# ML estimates for known or invented materials

Q: What does ML-HSE06 hybrid DFT give for LuAlO$_3$ (space group No. 167) (remark: without LO-TO splitting)?
A: The top zone-centre optical mode is 769 cm⁻¹.

Task: estimate the ML-r2SCAN+rVV10 result for Ta$_7$BiP (space group No. 38) (remark: without LO-TO splitting).
Answer: top zone-centre optical mode 334 cm⁻¹

Task: estimate the ML-r2SCAN meta-GGA result for Sr9At2WO18 (space group P21/c) (remark: without LO-TO splitting).
Answer: top zone-centre optical mode 744 cm⁻¹

Task: estimate the ML-r2SCAN meta-GGA result for Ca$_4$AsNTe (space group No. 107) (remark: without LO-TO splitting).
Answer: top zone-centre optical mode 427 cm⁻¹

Task: estimate the ML-r2SCAN meta-GGA result for Ca$_2$MgSi$_2$O$_7$ (space group No. 132) (remark: without LO-TO splitting).
Answer: top zone-centre optical mode 1070 cm⁻¹

Task: estimate the ML-r2SCAN+U result for Cr5O9 (space group P-1) (remark: without LO-TO splitting).
Answer: top zone-centre optical mode 721 cm⁻¹

Task: estimate the ML-r2SCAN+U result for KPb(HCO$_2$)$_3$ (space group No. 182) (remark: without LO-TO splitting).
Answer: top zone-centre optical mode 2900 cm⁻¹

Task: estimate the ML-r2SCAN meta-GGA result for YSiNbO$_6$ (space group No. 102) (remark: without LO-TO splitting).
Answer: top zone-centre optical mode 860 cm⁻¹

Q: What does ML-PBEsol+U give for Ba2RuIrO6 (space group R-3) (remark: without LO-TO splitting)?
A: The top zone-centre optical mode is 659 cm⁻¹.

Task: estimate the ML-r2SCAN+rVV10 result for PtSe$_2$ (space group No. 61) (remark: without LO-TO splitting).
Answer: top zone-centre optical mode 254 cm⁻¹

Task: estimate the ML-r2SCAN meta-GGA result for Mg$_6$Al$_{15}$ZnAu (space group No. 191) (remark: without LO-TO splitting).
Answer: top zone-centre optical mode 368 cm⁻¹

Q: What does ML-r2SCAN meta-GGA give for Ba2ErSbO6 (space group Fm-3m) (remark: without LO-TO splitting)?
A: The top zone-centre optical mode is 773 cm⁻¹.

Task: estimate the ML-r2SCAN meta-GGA result for Al8CdAs9P (space group P21/c) (remark: without LO-TO splitting).
Answer: top zone-centre optical mode 417 cm⁻¹

Q: What does ML-r2SCAN+rVV10 give for ZrSn$_3$AsF$_{10}$ (space group No. 1) (remark: without LO-TO splitting)?
A: The top zone-centre optical mode is 580 cm⁻¹.

Task: estimate the ML-r2SCANh result for ordered CaZr$_{0.75}$Ti$_{0.25}$GeO$_5$ (space group No. 4) (remark: without LO-TO splitting).
Answer: top zone-centre optical mode 884 cm⁻¹

Q: What does ML-r2SCAN meta-GGA give for SrCrSb (space group No. 164) (remark: without LO-TO splitting)?
A: The top zone-centre optical mode is 206 cm⁻¹.

Task: estimate the ML-r2SCAN+U result for CuInIrO$_6$ (space group No. 163) (remark: without LO-TO splitting).
Answer: top zone-centre optical mode 674 cm⁻¹

Task: estimate the ML-r2SCAN+rVV10 result for ZrBe$_2$Bi$_4$Se$_3$O$_7$ (space group No. 12) (remark: without LO-TO splitting).
Answer: top zone-centre optical mode 976 cm⁻¹

Task: estimate the ML-r2SCAN+rVV10 result for Cd4P6IBr (space group P1) (remark: without LO-TO splitting).
Answer: top zone-centre optical mode 462 cm⁻¹

Task: estimate the ML-r2SCAN meta-GGA result for Y$_4$C$_2$F (space group No. 74) (remark: without LO-TO splitting).
Answer: top zone-centre optical mode 498 cm⁻¹

Q: What does ML-r2SCAN+U give for BaSiCoMgS$_5$ (space group No. 8) (remark: without LO-TO splitting)?
A: The top zone-centre optical mode is 552 cm⁻¹.

Task: estimate the ML-r2SCAN meta-GGA result for V$_2$NGe (space group No. 225) (remark: without LO-TO splitting).
Answer: top zone-centre optical mode 547 cm⁻¹

Q: What does ML-r2SCAN+U give for MgNi$_2$Mn$_3$O$_8$ (space group No. 44) (remark: without LO-TO splitting)?
A: The top zone-centre optical mode is 652 cm⁻¹.

Task: estimate the ML-r2SCAN meta-GGA result for ordered BaMg$_{0.125}$Zn$_{0.875}$AsF (space group No. 119) (remark: without LO-TO splitting).
Answer: top zone-centre optical mode 312 cm⁻¹

Task: estimate the ML-r2SCAN meta-GGA result for ordered Ba$_{0.5}$Ca$_{0.5}$Hf$_{0.5}$Zr$_{0.5}$O$_3$ (space group No. 4) (remark: without LO-TO splitting).
Answer: top zone-centre optical mode 815 cm⁻¹

Task: estimate the ML-HSE06 hybrid DFT result for Ca$_3$ZrSc$_2$O$_8$ (space group No. 33) (remark: without LO-TO splitting).
Answer: top zone-centre optical mode 738 cm⁻¹

Q: What does ML-r2SCAN meta-GGA give for Ta$_5$Ge (space group No. 12) (remark: without LO-TO splitting)?
A: The top zone-centre optical mode is 217 cm⁻¹.

Task: estimate the ML-r2SCAN+rVV10 result for γ-CsAlF$_4$ (remark: without LO-TO splitting).
Answer: top zone-centre optical mode 746 cm⁻¹

Q: What does ML-r2SCAN meta-GGA give for Sc5NiTe2 (space group Pbam) (remark: without LO-TO splitting)?
A: The top zone-centre optical mode is 272 cm⁻¹.

Q: What does ML-r2SCAN meta-GGA give for AlPS$_4$ (space group No. 82) (remark: without LO-TO splitting)?
A: The top zone-centre optical mode is 560 cm⁻¹.

Task: estimate the ML-r2SCAN+rVV10 result for In$_3$Zr$_3$TiS$_8$ (space group No. 166) (remark: without LO-TO splitting).
Answer: top zone-centre optical mode 331 cm⁻¹

Task: estimate the ML-r2SCAN+U result for CaTiMo(PO$_4$)$_3$ (space group No. 161) (remark: without LO-TO splitting).
Answer: top zone-centre optical mode 1205 cm⁻¹